Surrogate-model predictions

compound & theory & remark & interfacial work of separation [J/m²] \\
\hline
Sr$_2$ZnN$_2$ (001) covered by Bi$_2$O$_3$ (10$\bar{1}$) & ML-estimated r²SCAN+rVV10 & - & 0.79 \\
PbTe (110) covered by SrRuO$_3$ (100) & ML-estimated r²SCAN+rVV10 & this method failed a lab check: work of separation & 0.87 \\
Cmcm HfGe2(010) on F-43m ScAuSn(110) & ML-estimated r²SCAN+rVV10 & this method failed a lab check: work of separation & 2.26 \\
NaF (100) covered by HfB$_2$ (10$\bar{1}$1) & ML-estimated r²SCAN+rVV10 & this method failed a lab check: work of separation & 0.68 \\
SrCaGe (001) covered by HfH$_2$ (112) & ML-estimated r²SCAN+rVV10 & this method failed a lab check: work of separation & 1.54 \\
Ru$_2$Si (010) covered by MgAu (110) & ML-estimated r²SCAN+rVV10 & - & 2.77 \\
NiAl (110) on a tetragonal zirconia-structured ZrO$_2$ (101) substrate & ML-estimated r²SCAN+rVV10 & this method failed a lab check: a work of adhesion's change between two substrates & 0.98 \\
AlF$_3$ (01$\bar{1}$2) covered by NiTiO$_3$ (10$\bar{1}$1) & ML-estimated r²SCAN+rVV10 & - & 1.19 \\
Ba$_2$ZnAs$_2$ (010) covered by NdSe (100) & ML-estimated r²SCAN+rVV10 & this method failed a lab check: work of separation & 0.59 \\
TiPtGe (110) covered by Bi$_2$O$_2$Te (103) & ML-estimated r²SCAN+rVV10 & - & 2.14 \\
PdTe$_2$ (0001) covered by Ta$_4$N$_5$ (001) & ML-estimated r²SCAN+rVV10 & - & 1.29 \\
Lu$_2$Sn$_2$O$_7$ (110) covered by TmTl (110) & ML-estimated r²SCAN+rVV10 & this method failed a lab check: work of separation & 2.77 \\
Te (10$\bar{1}$0) covered by CuAl$_2$ (101) & ML-estimated r²SCAN+rVV10 & this method failed a lab check: work of separation & 1.08 \\
Pm-3m ThRh3(111) on Fd-3m ZnCr2O4(111) & ML-estimated r²SCAN+rVV10 & this method failed a lab check: work of separation & 2.68 \\
PbTi$_3$O$_7$ (100) covered by Nb$_3$Sn (110) & ML-estimated r²SCAN+rVV10 & this method failed a lab check: work of separation & 2.31 \\
Fm-3m ScSe(100) on Fm-3m MgSe(100) & ML-estimated r²SCAN+rVV10 & this method failed a lab check: work of separation & 1.08 \\
Ama2 Sr2SnS4(010) on R-3m SrZrN2(10-14) & ML-estimated r²SCAN+rVV10 & - & 0.77 \\
TbMg (110) covered by HfIr$_3$ (100) & ML-estimated r²SCAN+rVV10 & - & 4.26 \\
AlB2-type YSi$_2$ (10$\bar{1}$0) covered by TaSi$_2$ (10$\bar{1}$0) & ML-estimated r²SCAN+rVV10 & - & 2.77 \\
NdTe (100) covered by NbIr (101) & ML-estimated r²SCAN+rVV10 & - & 2.25 \\
Ag (100) covered by hexagonal La (0001) & ML-estimated r²SCAN+rVV10 & - & 2.13 \\
YGa$_2$ (11$\bar{2}$0) covered by YAg (110) & ML-estimated r²SCAN+rVV10 & - & 2.31 \\
V$_3$Sb (100) covered by HfRu (100) & ML-estimated r²SCAN+rVV10 & - & 4.51 \\
LiF (100) covered by CaGeN$_2$ (001) & ML-estimated r²SCAN+rVV10 & - & 0.63 \\